Estimates, from a fitted model

# ML-estimated thermal conductivity [W/(cm K)]; ML-estimated polycrystalline bulk modulus [gigapascals]; ML-estimated atomic volume Ω [Å³]; ML-estimated formation energy [eV/atom]; ML-estimated shear modulus [GPa]
Ca5 H1 O12 P3 | 0.0212 88 12.35 -3.11 40.7
Tl0.96Ga0.9Ge0.04Te2 | 0.0054 22.0 30.6 -0.41 13.6
Ba3 Co1 Mn1 O6 | 0.0122 107 15.05 -2.49 48.0
CoSi<sub>1.4</sub>Mg<sub>0.6</sub> | 0.141 139 13.44 -0.39 80
Al<sub>5</sub>Nd<sub>2.89</sub>Pb<sub>0.11</sub>O<sub>12</sub> | 0.066 171 11.44 -3.58 96
C2 O9 Pb1 Rb4 Se1 | 0.0064 27.5 17.78 -1.67 12.5
InP0.77Sb0.23 | 0.092 63 27.2 -0.28 30.1
LaAl<sub>0.8</sub>Fe<sub>0.2</sub>O<sub>3</sub> | 0.0482 189 11.30 -3.50 99
Ag3 P1 Se4 | 0.00328 40.3 23.8 -0.17 11.4
Li0.3Ta0.25Cs0.75S2 (P63/mmc) | 0.0060 18.4 28.1 -1.15 9.9
Ni1 P1 Zn1 | 0.215 128 13.51 -0.46 50
Ca4 O10 Ti3 | 0.0261 161 11.69 -3.43 89
TmCoSb (F-43m) | 0.0254 106 19.88 -0.74 54
In0.39Ag1.61Se2.01 | 0.00433 53 23.2 -0.25 14.9
As2 Mn1 Na2 S6 | 0.0121 24.4 23.2 -0.67 12.1
Zr<sub>0.8</sub>Pt<sub>0.2</sub>F<sub>4</sub> | 0.0179 33.9 13.55 -3.45 24.3
Y<sub>5</sub>Si<sub>1.8</sub>Ge<sub>1.2</sub> | 0.0185 75 24.4 -0.88 55
Sc<sub>0.42</sub>Yb<sub>1.58</sub>Si<sub>2</sub>O<sub>7</sub> | 0.0388 155 12.29 -3.50 69
PbYb<sub>0.04</sub>S<sub>0.96</sub> (Fm-3m, no. 225) | 0.0179 54 26.2 -0.56 28.7
Ba1 Bi2 Sc2 | 0.0321 43.9 30.4 -0.85 26.2
GdCrS3 | 0.0191 100 18.52 -1.61 51
NaHoSe2 (R-3m) | 0.0279 42.0 25.3 -1.92 26.8
Ca3 Ga1 N4 Na3 | 0.0337 68 16.13 -0.66 36.9
Hf3 Ru3 Sb4 | 0.0309 148 19.33 -0.62 65
In1 Li3 Se4 | 0.0224 30.8 23.2 -1.01 13.5
As3 In1 Sr3 | 0.0121 43.1 29.2 -1.10 26.0
ScSiTe3 | 0.0181 30.1 29.8 -0.80 17.0
LiY<sub>0.17</sub>Lu<sub>0.83</sub>F<sub>4</sub> | 0.0385 85 11.65 -4.03 35.4
Zr<sub>1.0752</sub>Ge<sub>0.0448</sub>Sb<sub>0.9</sub>Ir<sub>0.98</sub> | 0.075 160 20.3 -1.01 73
I10 Sn1 Zn3 | 0.0054 12.7 39.8 -0.60 6.9
S2 Tl1 Y1 (R-3m, no. 166) | 0.0150 48.6 25.7 -1.70 26.9
Mg3Al2Ge3O12 | 0.0430 161 9.87 -2.75 85